Estimates, from a fitted model

material=trigonal BaHoCo4O7 [P31c], property=ML-estimated lattice parameter a, value=6.138 Å

material=Fe0.125Sb0.125Mn0.25Cd0.25In0.17PSe3 [R-3], property=ML-estimated lattice parameter a, value=6.85 Å

material=hexagonal Ca5NiGe3 [P6_3/mcm], property=ML-estimated lattice parameter a, value=7.31 Å

material=rhombohedral Li3CaFe0.08Mn0.92N3 [R-3], property=ML-estimated lattice parameter a, value=5.880 Å

material=tetragonal Pd2Mn2Se2OF2 [I4/mmm], property=ML-estimated lattice parameter a, value=5.130 Å